# Approximate values from a learned model for real and hypothetical materials

[ML-r2SCAN] lanthanum iridium chromium arsenide (La2Ir4CrAs3) in No. 10: longitudinal sound speed = 4.6 km/s
[ML-r2SCAN] intermetallic UAuIn5 in No. 123: longitudinal sound speed = 3.3 km/s
[ML-r2SCAN] intermetallic Y3Cs2PtIn3 in No. 189: longitudinal sound speed = 2.9 km/s
[ML-r2SCAN] intermetallic Sc5Co4Pt in No. 123: longitudinal sound speed = 5.4 km/s
[ML-r2SCAN] intermetallic SmRh2Sn in No. 123: longitudinal sound speed = 4.2 km/s
[ML-r2SCAN+rVV10] Sn3TeOS in No. 11: longitudinal sound speed = 2.7 km/s
[ML-r2SCAN] scandium indium germanide (ScInGe) in No. 63: longitudinal sound speed = 4.4 km/s
[ML-r2SCAN] intermetallic BaCoPdSn in No. 150: longitudinal sound speed = 3.4 km/s
[ML-r2SCAN] strontium platinum gallium germanide (Sr3PtGa3Ge2) in No. 189: longitudinal sound speed = 4.0 km/s
[ML-r2SCAN] Mg3Pt6Ga2Pb in I4/mmm: longitudinal sound speed = 4.0 km/s
[ML-r2SCAN] intermetallic HfNiZn11 in No. 12: longitudinal sound speed = 4.8 km/s
[ML-r2SCAN] titanium cobalt copper selenide (Ti2Co2CuSe8) in No. 221: longitudinal sound speed = 4.4 km/s
[ML-r2SCAN+rVV10] La4ScSb5 in I4/m: longitudinal sound speed = 4.1 km/s
[ML-r2SCAN+U] lithium copper nickel bromide (Li24CuNi3Br32) in No. 84: longitudinal sound speed = 3.5 km/s
[ML-r2SCAN] strontium iron silicide (Sr3Fe7Si2) in No. 13: longitudinal sound speed = 4.6 km/s
[ML-r2SCAN] yttrium aluminum copper silicide (Y2Al3CuSi4) in No. 115: longitudinal sound speed = 5.9 km/s
[ML-r2SCAN] intermetallic Ag9ZnAl2 in No. 123: longitudinal sound speed = 3.9 km/s
[ML-r2SCAN] Ti2GeAs3 in P-4m2: longitudinal sound speed = 5.7 km/s
[ML-r2SCAN] Sc15V4Ni2Ag3Rh14 in R3m: longitudinal sound speed = 5.2 km/s
[ML-r2SCAN] intermetallic V2PdGa in No. 123: longitudinal sound speed = 5.1 km/s
[ML-r2SCAN] intermetallic BaPdIn2Sn in No. 107: longitudinal sound speed = 3.5 km/s
[ML-r2SCAN] Y2PtO4 in Cmce: longitudinal sound speed = 5.3 km/s
[ML-r2SCAN+rVV10] C4H8BrNO2 in No. 12: longitudinal sound speed = 3.5 km/s
[ML-r2SCAN] Ba4CaAu2O8 in I4/mmm: longitudinal sound speed = 4.3 km/s
[ML-r2SCAN] intermetallic Pd2Ga2Al in No. 164: longitudinal sound speed = 5.1 km/s
[ML-r2SCAN] PtZr5Au2 in I41/acd: longitudinal sound speed = 4.2 km/s
[ML-r2SCAN] intermetallic Mg2Cr in No. 140: longitudinal sound speed = 5.7 km/s
[ML-r2SCAN] YIr2SiAs in No. 129: longitudinal sound speed = 4.9 km/s
[ML-r2SCAN] Zr3AuGa2 in P4/mmm: longitudinal sound speed = 4.5 km/s
[ML-r2SCAN] Li2IrIn in F-43m: longitudinal sound speed = 3.8 km/s
[ML-r2SCAN] intermetallic Ti4GaMn in No. 12: longitudinal sound speed = 6.3 km/s
[ML-r2SCAN] intermetallic Er7ZrZn8 in No. 2: longitudinal sound speed = 3.7 km/s